Nd2NiGeO6 (space group P21/c, #14) / ML-HSE06 / static dielectric constant ε<sub>0</sub> 17.4
RhCdBaF<sub>7</sub> (space group #14) / ML-r2SCAN+U and HSE06 / static dielectric constant ε<sub>0</sub> 8.0
WNiO<sub>4</sub> (space group #12) / ML-r2SCAN and HSE06 / static dielectric constant ε<sub>0</sub> 9.3
Ge<sub>2</sub>Al<sub>2</sub>Se<sub>7</sub> (space group #15) / ML-r2SCAN+U and HSE06 / static dielectric constant ε<sub>0</sub> 8.5
Sr<sub>5</sub>Te<sub>4</sub>S (space group #71) / ML-r2SCAN and r2SCAN+rVV10 / static dielectric constant ε<sub>0</sub> 10.9
Rb3MoF7 (space group F-43m) / ML-r2SCAN+U+rVV10 and HSE06 / static dielectric constant ε<sub>0</sub> 5.93
hingganite-(Y) (BeYSiO<sub>5</sub>H) / ML-r²SCAN / static dielectric constant ε<sub>0</sub> 9.1
Nb<sub>2</sub>BaCs<sub>2</sub>O<sub>7</sub> (space group #42) / ML-PBEsol+U / static dielectric constant ε<sub>0</sub> 30.8
BeSr<sub>2</sub>AsN (space group #11) / ML-r2SCAN and r2SCAN+rVV10 / static dielectric constant ε<sub>0</sub> 14.5
KPb4O4F (space group P4/n) / ML-r2SCAN and r2SCAN+rVV10 / static dielectric constant ε<sub>0</sub> 10.5
Zn<sub>2</sub>MgTe<sub>3</sub> (space group #9) / ML-HSEsol / static dielectric constant ε<sub>0</sub> 8.9
Si<sub>2</sub>B<sub>2</sub>Cr<sub>4</sub>O<sub>13</sub> (space group #32) / ML-HSE06 / static dielectric constant ε<sub>0</sub> 7.9